Values estimated by a neural network for possibly hypothetical materials:

[ML-r2SCAN] amorphous Co51Si21B16Cu12 (remark: a learned potential made the glass): formation energy = -0.08 eV/atom
[ML-r2SCAN] amorphous Ni68Si32 (remark: a learned potential made the glass): formation energy = -0.40 eV/atom
[ML-r2SCAN] iron-yttrium-boron glass (54 at.% Fe, 24 at.% Y and 22 at.% B) (remark: a learned potential made the glass): formation energy = 0.02 eV/atom
[ML-r2SCAN] iron-tungsten-boron-phosphorus glass (45 at.% Fe, 19 at.% W, 22 at.% B and 14 at.% P) (remark: a learned potential made the glass): formation energy = -0.02 eV/atom
[ML-r2SCAN] zirconium-niobium glass (72 at.% Zr and 28 at.% Nb) (remark: a learned potential made the glass): formation energy = 0.16 eV/atom
[ML-r2SCAN] amorphous Fe79In9B12 (remark: a learned potential made the glass): formation energy = 0.12 eV/atom
[ML-r²SCAN+rVV10] germanium-arsenic-tellurium-selenium glass (50 at.% Ge, 10 at.% As, 27 at.% Te and 13 at.% Se) (remark: a learned potential made the glass): formation energy = 0.04 eV/atom
[ML-r²SCAN+rVV10] Si25.8Al15.1O29N30.2 glass (remark: a learned potential made the glass): formation energy = -2.01 eV/atom
[ML-r²SCAN+rVV10] Si25.5P5.6Sr2O66.9 glass (remark: a learned potential made the glass): formation energy = -2.86 eV/atom
[ML-r²SCAN+rVV10] indium-gallium-tellurium glass (25 at.% In, 15 at.% Ga and 60 at.% Te) (remark: a learned potential made the glass): formation energy = -0.29 eV/atom
[ML-r2SCAN] amorphous P68Ni21Ta11 (remark: a learned potential made the glass): formation energy = -0.24 eV/atom
[ML-r²SCAN+rVV10] amorphous Sn8Te92 (remark: a learned potential made the glass): formation energy = 0.09 eV/atom
[ML-r²SCAN+rVV10] Ga28.7In7.3Zn2.4Al2O59.5 glass (remark: a learned potential made the glass): formation energy = -2.00 eV/atom
[ML-r²SCAN+rVV10] germanium-arsenic-antimony-selenium glass (12 at.% Ge, 48 at.% As, 6 at.% Sb and 34 at.% Se) (remark: a learned potential made the glass): formation energy = -0.01 eV/atom
[ML-r²SCAN+rVV10] Al22.1Zr9.8P4.4O63.7 glass (remark: a learned potential made the glass): formation energy = -3.24 eV/atom
[ML-r²SCAN+rVV10] amorphous Si68Y22Ta10 oxide (remark: a learned potential made the glass): formation energy = -3.16 eV/atom